Machine-learning estimates, not calculations

1. cubic Cr₃Si (100) on orthorhombic ScGe (111): estimated r2SCAN+rVV10 ideal work of separation 3.16 J/m^2
2. tetragonal NbIr (101) on trigonal MgBr₂ (0001): estimated r2SCAN+rVV10 (remark: this method failed a lab check: work of separation) ideal work of separation 0.4 J/m^2
3. P63/mmc Ti2AlC(0001) on P-3m1 CaMg2Bi2(0001): estimated r2SCAN+rVV10 (remark: this method failed a lab check: work of separation) ideal work of separation 2.29 J/m^2
4. tetragonal Cr₅B₃ (001) on cubic KF (100): estimated r2SCAN+rVV10 (remark: this method failed a lab check: work of separation) ideal work of separation 0.37 J/m^2
5. tetragonal Zr₅Te₄ (110) on monoclinic TiO (001): estimated r2SCAN+rVV10 ideal work of separation 1.54 J/m^2
6. cubic RuAl (110) on cubic RbCaF₃ (110): estimated r2SCAN+rVV10 (remark: this method failed a lab check: work of separation) ideal work of separation 0.65 J/m^2
7. monoclinic Nb₂Se₃ (101̄) on hexagonal YSi₂ (112̄0): estimated r2SCAN+rVV10 ideal work of separation 0.62 J/m^2
8. cubic YH₂ (110) on tetragonal TaMoN (001): estimated r2SCAN+rVV10 ideal work of separation 1.7 J/m^2